Machine-learning estimates, not calculations

[ML-HSE06] 3C-SiC (F-43m), empty C lattice site as a nearest neighbour of interstitial Li (remark: shallow levels aren't counted): +2/+1 level, VBM-referenced = 1.19 eV